Machine-learning estimates, not calculations

We ran ML-r2SCAN+rVV10 on Fm-3m ScSb(100) on F-43m ZnSe(110) (remark: this method failed a lab check: work of separation) and found that its work of separation W_sep is 0.3 J/m2.

We ran ML-r2SCAN+rVV10 on the Al2O3 (100) (β-gallia type)–La (111) interface (remark: this method failed a lab check: a work of adhesion's change between two substrates) and found that its work of separation W_sep is 0.66 J/m2.

We ran ML-r2SCAN+rVV10 on MAX-phase Ti2GaN (0001)/trigonal SrZn2P2 (0001) (remark: this method failed a lab check: work of separation) and found that its work of separation W_sep is 2.78 J/m2.

We ran ML-r2SCAN+rVV10 on cubic V3Ge (111)/cubic Rb2PtCl6 (111) (remark: this method failed a lab check: work of separation) and found that its work of separation W_sep is 1.77 J/m2.

We ran ML-r2SCAN+rVV10 on Ce(001) on NbC(110) (rock salt structure) (remark: this method has passed no lab check, and failed one on pairs that react) and found that its work of separation W_sep is 4.07 J/m2.

We ran ML-r2SCAN+rVV10 on face-centered cubic Pb (111)/cubic CdTe (111)B (remark: this method failed a lab check: work of separation) and found that its work of separation W_sep is 0.67 J/m2.

We ran ML-r2SCAN+rVV10 on orthorhombic BaAg2 (011)/tetragonal ZnF2 (100) (remark: this method failed a lab check: work of separation) and found that its work of separation W_sep is 0.97 J/m2.

We ran ML-r2SCAN+rVV10 on cubic Ni3Ge (111)/cubic Pd13Te3 (111) and found that its work of separation W_sep is 3.19 J/m2.

We ran ML-r2SCAN+rVV10 on Fm-3m NdS(100) on Fm-3m NaI(100) (remark: this method failed a lab check: work of separation) and found that its work of separation W_sep is 0.33 J/m2.

We ran ML-r2SCAN+rVV10 on antifluorite Rh2P (100)/cubic ZnS (110) (remark: this method failed a lab check: work of separation) and found that its work of separation W_sep is 2.03 J/m2.

When B2 NdZn (100)/tetragonal SnF4 (001) is calculated with ML-r2SCAN+rVV10 (remark: this method failed a lab check: work of separation), the work of separation W_sep is 1.77 J/m2.

We ran ML-r2SCAN+rVV10 on trigonal BaSb2O6 (10-12)/cubic GaP (100) and found that its work of separation W_sep is 1.97 J/m2.

When tetragonal VNi3 (112)/hexagonal LaCu2 (0001) is calculated with ML-r2SCAN+rVV10, the work of separation W_sep is 3.65 J/m2.

When Fm-3m HfC(100) on F-43m BP(110) is calculated with ML-r2SCAN+rVV10 (remark: this method failed a lab check: work of separation), the work of separation W_sep is 1.67 J/m2.

When cubic TiC (100)/A15 Cr3Si (100) is calculated with ML-r2SCAN+rVV10, the work of separation W_sep is 4.07 J/m2.

When B32 LiGa (111)/tetragonal NbPd3 (112) is calculated with ML-r2SCAN+rVV10, the work of separation W_sep is 1.98 J/m2.